Approximate values: calculated results with some random noise added.

Evaluating the p-type barrier height for Be on CdTe(110) (remark: this method failed a lab check: a barrier's change between two contacts on one III–V crystal; this method failed a lab check: a barrier's change between two nitrides or other such compounds on Si or Ge) with approximate r2SCAN with HSE06 band edges gives about 1.12 eV.
Turning to a Cr3Si contact on BAs (001) (remark: this method failed a lab check: a barrier's change between two contacts on one III–V crystal; this method failed a lab check: a barrier's change between two nitrides or other such compounds on Si or Ge), the approximate r2SCAN with HSE06 band edges p-type barrier height amounts to 0.43 eV.
For a PdCoO2 contact on GaN (000-1) (remark: this method failed its lab check), we find the approximate r2SCAN with HSE06 band edges p-type barrier height to be 3.5 eV.
Turning to an IrW electrode on a-ZrO2 (remark: a learned potential made the glass; doubtful), the approximate r2SCAN with HSE06 band edges p-type barrier height amounts to 3.7 eV.
For a NbSn2 contact on GaP (110) (remark: this method failed its lab check), we find the approximate r2SCAN with HSE06 band edges p-type barrier height to be about 0.8 eV.
With approximate r2SCAN+rVV10 with HSE06 band edges, the p-type barrier height for a cubic ZrRu (100) contact on HfO2 (100) (Pca21) (remark: this method failed a lab check: a barrier's change between two metals on one substrate) is about 4.58 eV.
We report the approximate r2SCAN with HSE06 band edges p-type barrier height for a CaPb3 contact on ZnO (0001) (remark: this method failed its lab check) as 3.1 eV.
